Formula; Space group; Case; Method; Remark; Result
V4SeSO14; I212121; -; ML-r2SCAN+U+rVV10; -; energy of the lowest non-ferromagnetic order relative to the ferromagnetic state -2 meV per magnetic atom
LaHfB; P-6m2; -; ML-r²SCAN; -; energy of the lowest-lying plasmon 13.5 eV
RuRh2Zn; P4/mmm; -; ML-r²SCAN; -; unscreened plasma energy of the conduction electrons 6.01 eV
Ta2Fe2Ga; P42/mnm; -; ML-r²SCAN; -; D(EF) 0.504 per eV per atom
BaNi2; Fd-3m; -; ML-r²SCAN; -; magnetisation μ0M 0.042 T
Ag2CdSeI2; Cmc21; -; ML-HSE06; -; predicted direct gap Eg,dir with spin-orbit coupling included 2.04 eV
Ba2Mg(BO3)2; R-3m; Mg vacancy defect (Vac_Mg), in the growth that favours it most; ML-r2SCAN with HSE06 band edges; further charges may be stable; defect formation energy ΔHD,q (q = 0, EF = EV) 4.38 eV
ScNbRu6; Fm-3m; -; ML-r²SCAN; -; elastic tensor component C11 356 GPa
FrSrSnHF8; P21; -; ML-r²SCAN; -; integrated intensity of the strongest infrared absorption band 1173 km/mol
Ta2V6Co4RuRh; C2/m; -; ML-r²SCAN; -; minimum reflectance of the dip 57.7 %
Al0.625Ga0.375As/GaAs0.8125P0.1875 on AlP(001); -; -; ML-HSE06 with spin–orbit coupling; -; predicted Eg(first layer) 1.60 eV
Ag2HgSI2; Cmc21; -; ML-r2SCAN+rVV10 and r2SCAN; -; elastic tensor component C13 26 GPa